# Predictions of a model fitted to DFT

niobium oxyphosphate (space group Pnma) | ML-r2SCAN | high-frequency dielectric constant ε_∞ 3.7
Ca₃Nb₆ZnCd₂O₂₁ (space group Pca2₁) | ML-r2SCAN | ion-clamped dielectric constant (r²SCAN) 5.0
CuCaInO3 (space group Cm) | ML-r2SCAN+rVV10 and PBEsol+U | high-frequency dielectric constant ε_∞ 5.0
Sr5Bi2O10 (space group P42/n) | ML-HSE06 | high-frequency dielectric constant ε_∞ 3.7
Mn2ZnCr2Sb2S9 (space group P-3m1) | ML-HSE06 | high-frequency dielectric constant ε_∞ 9
ordered Mg₀.₅ZnCd₀.₅HgMnS₄ (space group R3m) | ML-r2SCAN and r2SCAN+rVV10 | high-frequency dielectric constant ε_∞ 6.0
ordered Ga₀.₂Al₀.₈P (space group P1̄) | ML-HSE06 | high-frequency dielectric constant ε_∞ 7.6
CsCr₂OsO₆ (space group P312) | ML-HSE06 | high-frequency dielectric constant ε_∞ 4.0
Cu₂Mg(PO₄)₂ (space group C2) | ML-r2SCAN | ion-clamped dielectric constant (r²SCAN) 3.3
CaNaAsO₄ (space group Cmcm) | ML-HSE06 | high-frequency dielectric constant ε_∞ 2.7
Rb₄Ru₂OCl₁₀ (space group I4/mmm) | ML-HSE06 | high-frequency dielectric constant ε_∞ 3.8
K3Na4La9Cr8O32 (space group I-4) | ML-HSE06, on the structure from r2SCAN | ε_∞ (HSE06) 4.5
Fe₆Ni₃WO₁₈ (space group R3̄) | ML-r2SCAN | high-frequency dielectric constant ε_∞ 13
Mn₅Ti(PO₄)₆ (space group P1) | ML-r2SCAN+U+rVV10 and HSE06 | high-frequency dielectric constant ε_∞ 3.5
Ra2Y2Co2TeO6 (space group I4/mmm) | ML-HSE06 | high-frequency dielectric constant ε_∞ 5.0
Ca₃Tl₄V₂S₁₀ (space group C2/m) | ML-r2SCAN and r2SCAN+rVV10 | high-frequency dielectric constant ε_∞ 6.2
Li₃Mo₄O₈ (space group P2) | ML-HSE06, on the structure from r2SCAN+U | high-frequency dielectric constant ε_∞ 6.0
SrMgAsBr (space group R3̄m) | ML-r2SCAN and r2SCAN+rVV10 | high-frequency dielectric constant ε_∞ 5.0
K2Au6SeS3 (space group Cm) | ML-HSE06 | high-frequency dielectric constant ε_∞ 5.7
ordered MgSiAs₁.₅P₀.₅ (space group C2/c) | ML-HSE06 | high-frequency dielectric constant ε_∞ 8
C₁₂H₁₀Br₂O₃ (space group P1̄) | ML-r2SCAN | ion-clamped dielectric constant (r²SCAN) 3.0
Lu2Zn4HfO4S5 (space group C222) | ML-r2SCAN | high-frequency dielectric constant ε_∞ 5.2
Na₂Mg(SeO₃)₂·2H₂O (space group P1̄) | ML-HSE06 | high-frequency dielectric constant ε_∞ 2.5
Rb₂HfO₃ (space group Cmcm) | ML-r2SCAN0 | high-frequency dielectric constant ε_∞ 2.8